Properties predicted by machine learning for real and hypothetical materials (not calculations):

ZnO(10-10)/HfPt3 interface by ML-r²SCAN => interface energy per unit area 0.8 J/m2
a-Al–W–Hf–Zn–O–N (27.8 at.% Al, 7.8 at.% W, 3.7 at.% Hf, 1.6 at.% Zn, 29.6 at.% O and 29.6 at.% N) by ML-r2SCAN with HSE06's shift (remark: a learned potential made the glass; this method failed a lab check) => estimated E_Tauc 3.5 eV
Pb(001) bonded to Pt2Si(101) by ML-r2SCAN+rVV10 (remark: this method failed a lab check) => work of separation 1.7 J/m2
Ni alloyed with Ca (T = 900 K) by ML-r²SCAN => segregation free energy at grain boundaries (ΔF_seg) -1.6 eV
(001)-oriented Ti2C surface in Pnma, #62 by ML-r²SCAN => E_surf 2.4 J/m2
RbOCN in Pbcm, #57 by ML-r²SCAN => high-frequency dielectric constant 2.3
Ca5Bi2Te2S6 in P-3m1, #164 by ML-r2SCAN+rVV10 => lattice contribution to the thermal conductivity at room temperature (directional average, single isotope per element, r2SCAN + BTE) 3.2 W m⁻¹ K⁻¹
Ca5Mo2N7 in P-1 by ML-r²SCAN => static dielectric constant ε0 15
bilayer CoSb2O3Br2 by ML-r2SCAN+rVV10 (remark: this method failed a lab check) => work of separation 0.25 J/m2
Y4Pd15Sb in P4/mmm, #123 by ML-r²SCAN => plasma energy 3.2 eV
anticotunnite Cs2Se by ML-r2SCAN+rVV10 (remark: without LO-TO splitting) => maximum zone-center phonon frequency (no LO-TO splitting) 120 cm^-1
LaBiMgSiO6 in R3, #146, oxygen vacancy migration, ion charge: -2, path: the easiest by ML-r2SCAN on a learned potential's paths => migration energy barrier 0.5 eV
Y4IrCd in F-43m, #216 by ML-r²SCAN => compression modulus 66 GPa
(10-11)-oriented Y2TaRe3 surface in R-3m, #166 by ML-r²SCAN => E_surf 2.3 J/m2
Pt2TiO6 in Pbcn, #60 by ML-r²SCAN => shear modulus 96 GPa
In5AlO4 in P-3m1, (10-12) surface by ML-r²SCAN => DFT-r2SCAN adsorption energy of atomic hydrogen -0.2 eV
PtSeIBr in P2_1/m, #11 by ML-rev-vdW-DF2 => enthalpy of formation -0.2 eV atom⁻¹
a-Ca–Si–Al–O (21 at.% Ca, 14.8 at.% Si, 5.4 at.% Al and 58.8 at.% O) by an ML model of a learned potential => density ρ 3.1 g/cm³
ordered Al0.5Ga0.5Co4 in Fmmm, #69 by ML-r²SCAN => shear modulus 80 GPa
Ge8B4SbP3C8 in Imma, #74 by ML-r2SCAN+rVV10 => compression modulus 135 GPa
RbLi2In2As2P5 in Pc, temperature: 300 by ML-r2SCAN+rVV10 => lattice contribution to the thermal conductivity at room temperature (directional average, single isotope per element, r2SCAN + BTE) 2.0 W m⁻¹ K⁻¹
WMo2Si6 in C222, #21 by ML-r²SCAN => estimated VBM–CBM gap 0.0 eV
Zn7In14Ga2O31 in C2/c, #15 by ML-r2SCAN+rVV10 (remark: without LO-TO splitting) => maximum zone-center phonon frequency (no LO-TO splitting) 647 cm^-1
FrSr2Zn2F9 in P4_2/m, #84 by ML-r²SCAN => mh* 4 mₑ
Cu3Au(111) bonded to VN(001) by ML-r2SCAN+rVV10 (remark: this method failed a lab check) => work of separation 1.7 J/m2
ScAlSe3N4 in P4, #75, Al and Se on each other's sites, charge: 0 by ML-r²SCAN => energy cost of swapping two nearby atoms 3.4 eV
Ni6IrZn3 in P2_1/m, #11 by ML-r²SCAN => compression modulus 199 GPa
ordered Hg0.5Zn0.5Se in Pmn2_1, #31 by ML-r2SCAN+rVV10 => mh* 0.6 mₑ
a-AlSbPSe (atomic ratio Al:Sb:P:Se = 23:13:14:50) by ML-r2SCAN+rVV10 (remark: a learned potential made the glass) => formation energy E_f -0.6 eV atom⁻¹
Zr2Pt2GaSb in I-42d, #122, tellurium dopant on an antimony site by ML-HSE (remark: further charges may be stable) => transition level ε(+1/0) measured from the VBM 1.4 eV
a-Ge0.7Nb0.3O2.15/GaAs by ML-r2SCAN with hybrid band edges (remark: a learned potential made the glass; this method failed a lab check) => conduction band offset (CBO, barrier for electrons) 1.1 eV
NbSn deposited on a-Al2O3 by ML-r²SCAN (remark: a learned potential made the glass) => rigid work of separation 0.4 J/m2